Machine-learning estimates, not calculations

Task: estimate the ML-estimated r2SCAN+rVV10 result for the HgIn(01-12) (R-3m)/Pt(100) (Fm-3m) interface.
Answer: work per unit area to separate the interface into two free surfaces 3.46 J m⁻²

Task: estimate the ML-estimated r2SCAN+rVV10 result for the TbHg(111) (Pm-3m)/GaS(0001) (P63/mmc) interface (remark: this method failed a lab check: work of separation).
Answer: work per unit area to separate the interface into two free surfaces 1.35 J m⁻²

Q: What does ML-estimated r2SCAN+rVV10 give for the ZrRu(100) (Pm-3m)/Cu3Sn(100) (Pmmn) interface?
A: The work per unit area to separate the interface into two free surfaces is 3.38 J m⁻².

Task: estimate the ML-estimated r2SCAN+rVV10 result for the Zr5Te4(100) (I4/m)/ScNiBi(110) (F-43m) interface (remark: this method failed a lab check: work of separation).
Answer: work per unit area to separate the interface into two free surfaces 0.83 J m⁻²

Q: What does ML-estimated r2SCAN+rVV10 give for the LaPb3(111) (Pm-3m)/Tb(0001) (P63/mmc) interface?
A: The work per unit area to separate the interface into two free surfaces is 2 J m⁻².

Q: What does ML-estimated r2SCAN+rVV10 give for the Cr3Si(111) (Pm-3n)/Nb3Sn(111) (Pm-3n) interface?
A: The work per unit area to separate the interface into two free surfaces is 4.57 J m⁻².

Task: estimate the ML-estimated r2SCAN+rVV10 result for a Ce(001)/YB2(10−11) stack (remark: this method has passed no lab check, and failed one on pairs that react).
Answer: reversible work per unit area to separate the interface into two free surfaces 2.53 J m⁻²

Q: What does ML-estimated r2SCAN+rVV10 give for P-3m1 Ge2Sb2Te5(0001) on P42/mnm SnO2(110)?
A: The work per unit area to separate the interface into two free surfaces is 0.42 J m⁻².

Q: What does ML-estimated r2SCAN+rVV10 give for R-3m MgB9N(0001) on F-43m InSb(111)A?
A: The work per unit area to separate the interface into two free surfaces is 0.96 J m⁻².

Task: estimate the ML-estimated r2SCAN+rVV10 result for Cmc21 Ca3Ti2O7(110) on C2/c GdNbO4(010).
Answer: work per unit area to separate the interface into two free surfaces 1.16 J m⁻²

Task: estimate the ML-estimated r2SCAN+rVV10 result for the SiO2(110) (I-42d)/Ga2O3(01-12) (R-3c) interface.
Answer: work per unit area to separate the interface into two free surfaces 1.48 J m⁻²

Task: estimate the ML-estimated r2SCAN+rVV10 result for the ThGe(100) (Fm-3m)/Al(100) (Fm-3m) interface.
Answer: work per unit area to separate the interface into two free surfaces 1.72 J m⁻²

Task: estimate the ML-estimated r2SCAN+rVV10 result for F-43m TbNiSb(110) on R-3m KBiS2(10-14).
Answer: work per unit area to separate the interface into two free surfaces 1.07 J m⁻²

Q: What does ML-estimated r2SCAN+rVV10 give for the NbN(10-10) (P-6m2)/Pd3S(001) (Cmcm) interface?
A: The work per unit area to separate the interface into two free surfaces is 1.86 J m⁻².

Q: What does ML-estimated r2SCAN+rVV10 give for the Sc5Si3(0001) (P63/mcm)/Fe(111) (Im-3m) interface?
A: The work per unit area to separate the interface into two free surfaces is 3.65 J m⁻².

Q: What does ML-estimated r2SCAN+rVV10 give for the NaCl(110) (Fm-3m)/LaSF(101) (P4/nmm) interface?
A: The work per unit area to separate the interface into two free surfaces is 0.69 J m⁻².

Q: What does ML-estimated r2SCAN+rVV10 give for the LaMg(100) (Pm-3m)/TbZn(100) (Pm-3m) interface?
A: The work per unit area to separate the interface into two free surfaces is 2.08 J m⁻².

Task: estimate the ML-estimated r2SCAN+rVV10 result for the Ti2GaC(0001) (P63/mmc)/CaS(100) (Fm-3m) interface (remark: this method failed a lab check: work of separation).
Answer: work per unit area to separate the interface into two free surfaces 1.36 J m⁻²

Q: What does ML-estimated r2SCAN+rVV10 give for the Hf2S(0001) (P63/mmc)/Y3Ge5(001) (Fdd2) interface?
A: The work per unit area to separate the interface into two free surfaces is 3.48 J m⁻².

Task: estimate the ML-estimated r2SCAN+rVV10 result for a Ti(0001)/B-terminated ScB2(0001) stack (remark: this method has passed no lab check, and failed one on pairs that react).
Answer: reversible work per unit area to separate the interface into two free surfaces 7.07 J m⁻²

Q: What does ML-estimated r2SCAN+rVV10 give for the MoP2(021) (Cmc21)/PtS(110) (P42/mmc) interface (remark: this method failed a lab check: work of separation)?
A: The work per unit area to separate the interface into two free surfaces is 1.91 J m⁻².

Q: What does ML-estimated r2SCAN+rVV10 give for a TiAl(101)/NbSi2(11−21) stack (remark: this method has passed no lab check, and failed one on pairs that react)?
A: The reversible work per unit area to separate the interface into two free surfaces is 3.58 J m⁻².

Task: estimate the ML-estimated r2SCAN+rVV10 result for the RbSmO2(0001) (R-3m)/BeSe(111)A (F-43m) interface.
Answer: work per unit area to separate the interface into two free surfaces 0.45 J m⁻²

Q: What does ML-estimated r2SCAN+rVV10 give for the TiIr3(110) (Pm-3m)/HfRu(110) (Pm-3m) interface?
A: The work per unit area to separate the interface into two free surfaces is 5.11 J m⁻².